Approximate values: calculated results with some random noise added.

For a system consisting of AlSb/Al0.5625Ga0.4375Sb on InP0.6875Sb0.3125(001), the approximate HSE06 + spin-orbit coupling hole barrier from the first layer into the second is about -0.3 eV.
[approximate HSE06 + spin-orbit coupling] The hole barrier from the first layer into the second for the interface of In0.9375Ga0.0625As with In0.125Ga0.875Sb, strained to Al0.9375Ga0.0625Sb (110) is about -0.46 eV.
Density functional theory with approximate HSE06 + spin-orbit coupling puts the hole barrier from the first layer into the second for the interface of Cd0.375Mg0.625Te with CdSe0.25Te0.75, strained to CdTe (001) at -0.55 eV.
What does approximate dielectric-dependent hybrid + spin-orbit coupling give for the hole barrier from the first layer into the second of the interface of LaAlO3 with BiAlO3, strained to LaAlO3 (001)? -0.98 eV.
In the case of the interface of In0.1875Al0.6875Ga0.125N with In0.0625Al0.1875Ga0.75N, strained to GaN (10−10) (remark: this method failed a lab check: barrier for holes), the hole barrier from the first layer into the second from approximate HSE06 + spin-orbit coupling is about -0.34 eV.
Note on the interface of BaTiO3 with KTaO3, strained to Sr0.5Pb0.5Zr0.25Sn0.75O3 (001): hole barrier from the first layer into the second with approximate dielectric-dependent hybrid + spin-orbit coupling is about 0.22 eV.
For the interface of In0.5625Al0.4375As0.5P0.5 with AlAs, strained to GaAs (001), we find the approximate HSE06 + spin-orbit coupling hole barrier from the first layer into the second to be about 0.4 eV.
The entry for the interface of Al0.625Ga0.375N with Al0.25Ga0.75N, strained to In0.125Al0.875N (0001) (remark: this method failed a lab check: barrier for holes) records the approximate HSE06 + spin-orbit coupling hole barrier from the first layer into the second as -0.18 eV.
Using approximate HSE06 + spin-orbit coupling, we find that the hole barrier from the first layer into the second for the interface of In0.6875Ga0.3125As with In0.5625Ga0.4375P0.5625Sb0.4375, strained to In0.6875Ga0.3125As (001) is about -0.41 eV.
The approximate HSE06 + spin-orbit coupling functional places the hole barrier from the first layer into the second for the interface of GaAs with Al0.875Ga0.125As0.9375P0.0625, strained to GaAs (001) at about 0.53 eV.
Checked the approximate HSE06 + spin-orbit coupling hole barrier from the first layer into the second for the interface of Al0.4375Ga0.5625As0.8125Sb0.1875 with In0.3125Al0.125Ga0.5625As, strained to InP (001) and got about 0.0 eV.
Modelling the interface of In0.1875Ga0.8125As with In0.5Al0.5P, strained to GaAs (001) with approximate HSE06 + spin-orbit coupling, one finds that the hole barrier from the first layer into the second is 0.78 eV.
Within approximate HSE06 + spin-orbit coupling, the hole barrier from the first layer into the second for the interface of In0.25Al0.75As0.125P0.875 with In0.4375Ga0.5625P, strained to GaAs (001) comes to about -0.47 eV.
Density functional theory with approximate dielectric-dependent hybrid + spin-orbit coupling puts the hole barrier from the first layer into the second for the interface of β-Al1.25Ga0.75O3 with β-Al0.75Ga1.25O3, strained to β-Al1.25Ga0.75O3 (−201) (remark: this method failed a lab check: barrier for holes) at 0.1 eV.
Our approximate HSE06 + spin-orbit coupling estimate of the hole barrier from the first layer into the second for the interface of Zn0.75Mg0.25S0.125Se0.875 with Ge, strained to Ge (110) is about -1.57 eV.
The hole barrier from the first layer into the second that approximate HSE06 + spin-orbit coupling assigns to the interface of Zn0.875Mg0.125S with ZnS, strained to ZnS (001) is -0.20 eV.
Approximate HSE06 + spin-orbit coupling hole barrier from the first layer into the second for the interface of GaSb with In0.6875Al0.25Ga0.0625P0.375Sb0.625, strained to InAs (110): 0.25 eV.
For the hole barrier from the first layer into the second for the interface of Al0.0625Ga0.9375Sb with Al0.3125Ga0.6875Sb, strained to GaSb (001), the approximate HSE06 + spin-orbit coupling value is 0.3 eV.
